According to an ML model of a learned potential, a-Ta2O5-SrO-Al2O3-SiO2 (molar ratio 27.5:39.1:17.4:15.9) has a ρ of 5.32 g/cm3.
According to an ML model of a learned potential, a-Ge0.42Ta0.33Y0.25O1.02N0.68 has a ρ of 5.93 g/cm3.
According to an ML model of a learned potential, a-SiO2-MgO-SrO (molar ratio 69:21:10) has a ρ of 2.61 g/cm3.
At the ML model of a learned potential level, a-SiO2-Ta2O5-TiO2 (molar ratio 71.1:11.1:17.8) shows a ρ of 3.32 g/cm3.
According to an ML model of a learned potential, a-Te56Sb23Si21 has a ρ of 4.94 g/cm3.
According to an ML model of a learned potential, amorphous Y44Se38Mg18 oxide has a ρ of 4.40 g/cm3.
At the ML model of a learned potential level, a-La2O3-SiO2-Al2O3 (molar ratio 32.6:61.1:6.2) shows a ρ of 4.48 g/cm3.
At the ML model of a learned potential level, a-Ge34Te27Se24As15 shows a ρ of 4.85 g/cm3.
According to an ML model of a learned potential, a-Ge0.81Y0.1Ta0.09O1.76N0.15 has a ρ of 4.06 g/cm3.
According to an ML model of a learned potential, a-Se70As19S11 has a ρ of 3.94 g/cm3.
According to an ML model of a learned potential, a-Se53Sb23Si15Ge9 has a ρ of 4.30 g/cm3.
At the ML model of a learned potential level, a-Te44Sb38Ge18 shows a ρ of 5.86 g/cm3.
According to an ML model of a learned potential, amorphous Si83Sc17 oxide has a ρ of 2.35 g/cm3.
According to an ML model of a learned potential, a-Y2O3-TeO2 (molar ratio 37:63) has a ρ of 4.94 g/cm3.
At the ML model of a learned potential level, amorphous Ga69Al31 oxynitride with 39% N shows a ρ of 4.00 g/cm3.
At the ML model of a learned potential level, a-La2O3-Y2O3-Ga2O3 (36 mol% Y2O3 and 25 mol% Ga2O3, balance La2O3) shows a ρ of 5.28 g/cm3.
At the ML model of a learned potential level, a-Te71Ge21Ga8 shows a ρ of 5.32 g/cm3.
According to an ML model of a learned potential, a-Se73Sb17Ge5Si5 has a ρ of 4.48 g/cm3.
At the ML model of a learned potential level, a-Ge45S22Mg15Se12As6 shows a ρ of 4.01 g/cm3.
According to an ML model of a learned potential, amorphous Sc2O3-doped GeO2 (9.3 mol% Sc2O3) has a ρ of 3.37 g/cm3.
According to an ML model of a learned potential, amorphous Si42La29Mg20Sr9 oxide has a ρ of 4.10 g/cm3.
At the ML model of a learned potential level, amorphous Al2O3/La2O3-doped GeO2 (8.3 mol% Al2O3 and 2.2 mol% La2O3) shows a ρ of 3.32 g/cm3.
At the ML model of a learned potential level, a-Si0.74Ta0.26O1.94N0.12 shows a ρ of 3.53 g/cm3.
At the ML model of a learned potential level, a-Si0.5Ta0.5O1.24N0.67 shows a ρ of 5.28 g/cm3.
At the ML model of a learned potential level, a-SiO2-La2O3-Y2O3-TiO2 (molar ratio 61:22.7:7.1:9.1) shows a ρ of 4.29 g/cm3.
According to an ML model of a learned potential, a-Si0.75Mg0.25O1.36N0.26 has a ρ of 2.53 g/cm3.
According to an ML model of a learned potential, a-Sr0.42Si0.4Ta0.18O1.15N0.34 has a ρ of 4.56 g/cm3.
At the ML model of a learned potential level, a-S86As9Ge3Si2 shows a ρ of 2.19 g/cm3.
At the ML model of a learned potential level, amorphous Si19Ga8S73 shows a ρ of 1.92 g/cm3.
At the ML model of a learned potential level, a-Se53S27Si20 shows a ρ of 2.89 g/cm3.
According to an ML model of a learned potential, a-Te88Si12 has a ρ of 5.29 g/cm3.
At the ML model of a learned potential level, a-Mg0.58Si0.42O0.71N0.47 shows a ρ of 2.85 g/cm3.